Formula	Symmetry	Case	Theory	Remark	Result
ZnN2I4Se	Pnma	-	ML-r2SCAN and r2SCAN+rVV10	-	static εr 9
Li1 Mo4 Zr4	Amm2	(113) facet	ML-r²SCAN	-	E_surf 2.0 J/m²
Co1 Mg3 P3	R-3	(0001) facet	ML-RPBE	-	RPBE-calculated adsorption energy E_ads for CO -0.6 eV
Cd1 Na2 O6 Se2	I-4m2	-	ML-HSE	-	estimated VBM–CBM gap 5.2 eV
Cl6 Na3 Ru1	P-31c	-	ML-r2SCAN+U+rVV10	without LO-TO splitting	highest Γ-point phonon frequency 332 1/cm
Cu2 Ru1 Te1 W8	P-1	-	ML-HSE06+D3	-	estimated VBM–CBM gap 0.0 eV
F6 Ta1 Tl1	R-3m	-	ML-r²SCAN	-	static εr 12
MgNb3O6	P1	-	ML-r2SCAN+U and HSE06	-	static εr 16